Estimates for ideal, clean interfaces

ML-predicted r2SCAN+rVV10 gives NiAl(110) on NbSi2(0001) (C40 structure) (remark: this method has passed no lab check, and failed one on pairs that react) a separation work of 3.46 J/m². ML-predicted r2SCAN+rVV10 predicts that TaB(111) [Cmcm] on top of Ta2C(0001) [P-3m1] has an ideal work of separation (W_sep) of 5.85 J/m².